Rough figures, taken from calculations and perturbed at random

Within approximate HSE06, a missing O atom in theta-Al2O3 (C2/m) is found to have a location of ε(+2/0) above the valence band edge of 3.75 eV.
Within approximate HSE06, a complex of germanium at a silicon site and a S_Si substitution in diamond cubic Si (Fd-3m) is found to have an energy of the +1/0 transition above the valence band top of 1.15 eV.
Within approximate HSE06, one Zn atom in place of a host Sn atom directly beside Zn at a site normally held by Sn in rutile SnO2 (remark: Zn_Sn–Zn_Sn(-4) may not be converged) is found to have a -3/-4 level relative to the VBM of 2.4 eV.
The Ca_Ga-Sn_Ga complex in β-Ga2O3 was studied in approximate HSE06, where its ε(+1/0) − E_V equals 1.12 eV.
The nearest-neighbour configuration of C on the N sublattice and substitutional C on the N site in wurtzite AlN (P63mc) was studied in approximate HSE06, where its transition level above valence band (0/-1) equals 1.58 eV.
Within approximate HSE06, In substituting for Hf in HfO2 (Pca21) (remark: some electrons of In_Hf(-3) may be the host's own; the host may rearrange around In_Hf(-3)) is found to have an energy of the -1/-3 transition above the valence band top of 6.14 eV.
F on O's site next to F on O's site in bixbyite Sc2O3 was studied in approximate HSE06, where its transition level above valence band (0/-1) equals 5.69 eV.
Within approximate HSE06, a complex of C at a site normally held by O and the P-on-Si substitution at nearest-neighbour separation in α-quartz SiO2 (remark: C_O–P_Si(-1) is lower with its parts further apart) is found to have a location of ε(0/-1) above the valence band edge of 4.83 eV.
The W-on-Hf substitution with the O vacancy as its nearest neighbour in HfZrO4 (Pc) (an ordered alloy) was studied in approximate HSE06 (remark: some electrons of W_Hf–v_O(-3) may be the host's own), where its transition level above valence band (-2/-3) equals 4.91 eV.
Within approximate HSE06, the S-on-C substitution and substitutional B on the C site on neighbouring sites in 4H-SiC (P63mc) is found to have a +1/0 level relative to the VBM of 3.38 eV.
Within approximate HSE06, Ti on Mg's site next to a vacancy of Mg in rock-salt MgO is found to have a 0/-1 ionization level above the VBM of 4.55 eV.
Within approximate HSE06, one In atom in place of a host Sn atom immediately neighbouring one N atom in place of a host O atom in α-SnO (P4/nmm) is found to have a 0/-1 ionization level above the VBM of -0.13 eV.
Within approximate HSE06, Al occupying one Zn site and an extra H atom between lattice sites side by side in InGaZnO4 (P2/m) (an ordered alloy) (remark: at or just beyond a band edge in HSE06) is found to have a transition level above valence band (+2/0) of 3.16 eV.
Within approximate HSE06, the nearest-neighbour pair of an extra F atom between lattice sites and the F interstitial in bixbyite In2O3 (Ia-3) (remark: F_i–F_i can rearrange into a lower defect) is found to have a thermodynamic -1/-2 level above the valence band of 1.41 eV.
B on C's site next to N on C's site in diamond (C) was studied in approximate HSE06, where its transition level above valence band (0/-1) equals 5.08 eV.
Within approximate HSE06, Ca on the Ga sublattice adjacent to C at a site normally held by Ga in wurtzite GaN is found to have a +1/0 level relative to the VBM of 0.9 eV.
The nearest-neighbour pair of a single Ga vacancy and S occupying one As site in zinc-blende GaAs (F-43m) was studied in approximate HSE06, where its ε(-1/-2) above the valence band maximum equals 0.03 eV.
Within approximate HSE06, a complex of a single F atom replacing O and a single F atom replacing O at nearest-neighbour separation in α-quartz GeO2 is found to have a ε(+2/0) − E_V of 2.77 eV.